Estimates from a network trained on simulations for real and hypothetical materials (not calculations)

ClNa [P6₃/mmc, no. 194] was studied in ML-r2SCAN meta-GGA (remark: without LO-TO splitting), where its top zone-centre optical mode equals 227 cm^-1.
BiGaS₅Ti [Pna2₁, no. 33] was studied in ML-r²SCAN+rVV10 (remark: without LO-TO splitting), where its top zone-centre optical mode equals 412 cm^-1.
Within ML-r2SCAN meta-GGA, CuInLu₄S₈ [R3m, no. 160] (remark: without LO-TO splitting) is found to have a top zone-centre optical mode of 352 cm^-1.
Ag₂Li₃S₄Tl₃ [Ibam, no. 72] was studied in ML-r2SCAN meta-GGA (remark: without LO-TO splitting), where its top zone-centre optical mode equals 383 cm^-1.